Surrogate-model predictions (not calculations)

crystal, symmetry, method, predicted energy gap [eV]
CaCu7O8, #8, ML-DFT (r2SCAN), 0.42
PdCu2, #71, ML-DFT (r2SCAN), 0.00
Ag2MgSiSe3S, #7, ML-DFT (r2SCAN), 1.80
CaC2O4·H2O, #2, ML-DFT (r2SCAN), 3.93
H26C7Se3S7N3, #161, ML-r2SCAN+rVV10, 0.25
La4O4SeS2, #38, ML-DFT (r2SCAN), 2.47
Ti5VN8, #216, ML-DFT (r2SCAN), 0.00
NiLa5Zn, #8, ML-DFT (r2SCAN), 0.00
CsK2YNb2O8, #65, ML-DFT (r2SCAN), 3.94
Y3Ru2Pt2As4, #12, ML-DFT (r2SCAN), 0.00
Lu2Bi9P2Se5S6, #99, ML-rev-vdW-DF2, 0.00
Ru3GaAs2, #19, ML-r2SCAN+rVV10, 0.00